Estimates, from a fitted model

Table. ML-estimated energy gap [eV].
BaCu1.7Ag0.3SnS4 = 1.96
Zn2Na2Si5O13 = 6.34
La3Ag0.82SnS6.3Te0.7 = 2.19
Hf2SeS3 = 1.69
CaTi(GeO3)3 = 3.87
CoI1.9F0.1 = 3.30
Ca0.3Mg0.7Al2S4 = 4.09
CuCeSCl2 = 2.40
Mo2CrK6O10F4 = 3.52
Sn2ZnNa2Se6 = 2.14
In1.94Cd0.06O3 = 3.48
Cs7PN4 = 1.04
KGe2N3 = 3.29
P-3m1 Cs3Sb0.5Bi1.5Br9 = 2.48
Zn2Ge2.88Sn0.12S3 = 1.50
F-43m Zn0.2517Cd0.7552Te0.945Sb0.049 = 1.54